Machine-learning estimates for real and hypothetical materials:

[ML-r²SCAN+rVV10 with HSE06 band edges] orthorhombic Co₂Si(001)/cubic NbFeSb(110) contact (remark: this method failed a lab check): n-type barrier height = 0.47 eV
[ML-r²SCAN+rVV10 with HSE06 band edges] cubic YbPd(110)/orthorhombic YBO₃(100) contact (remark: this method failed a lab check): n-type barrier height = 2.39 eV
[ML-r²SCAN+rVV10 with HSE06 band edges] cubic Pd(100)/cubic Cu₃VSe₄(100) contact (remark: this method failed a lab check): n-type barrier height = 0.71 eV
[ML-r²SCAN+rVV10 with HSE06 band edges] Pm-3m TiRe(110) on R-3c InF3(01-12) (remark: this method failed a lab check): n-type barrier height = 0.31 eV
[ML-r²SCAN+rVV10 with HSE06 band edges] orthorhombic CrB₄(001)/trigonal SrZn₂As₂(0001) contact (remark: this method failed a lab check): n-type barrier height = 0.55 eV
[ML-r²SCAN+rVV10 with HSE06 band edges] tetragonal CuAl₂(110)/cubic BN(110) contact (remark: this method failed a lab check): n-type barrier height = 2.70 eV
[ML-r²SCAN+rVV10 with HSE06 band edges] Fm-3m Ag(100) on Cmce BaSiN2(010), fit 2 (remark: this method failed a lab check): n-type barrier height = 3.72 eV
[ML-r²SCAN+rVV10 with HSE06 band edges] Pnma TiSi(001) on I41/amd HfSiO4(101) (remark: this method failed a lab check): n-type barrier height = 2.99 eV
[ML-r²SCAN+rVV10 with HSE06 band edges] hexagonal Ti(0001)/orthorhombic Ta₃N₅(001) contact, fit 2 (remark: this method failed a lab check): n-type barrier height = 0.01 eV
[ML-r²SCAN+rVV10 with HSE06 band edges] cubic MgAu(110)/cubic C(100) contact (remark: this method failed a lab check): n-type barrier height = 4.43 eV
[ML-r²SCAN+rVV10 with HSE06 band edges] cubic ScS(100)/trigonal ZrS₂(0001) contact (remark: this method failed a lab check): n-type barrier height = 0.22 eV
[ML-r²SCAN+rVV10 with HSE06 band edges] Pmmn CuTe(001) on Fm-3m KCl(100) (remark: this method failed a lab check): n-type barrier height = 4.08 eV
[ML-r²SCAN+rVV10 with HSE06 band edges] tetragonal TaO₂(100)/hexagonal CdS(0001)A contact (remark: this method failed a lab check): n-type barrier height = -0.09 eV
[ML-r²SCAN+rVV10 with HSE06 band edges] hexagonal Co(10-11)/cubic CaS(100) contact (remark: this method failed a lab check): n-type barrier height = 0.77 eV
[ML-r²SCAN+rVV10 with HSE06 band edges] TiSi₂(021) [Cmcm]/hexagonal MoS₂(0001) contact (remark: this method failed a lab check): n-type barrier height = 0.63 eV
[ML-r²SCAN+rVV10 with HSE06 band edges] trigonal Zr₅Te₆(10-10)/cubic CdS(100) contact (remark: this method failed a lab check): n-type barrier height = 0.11 eV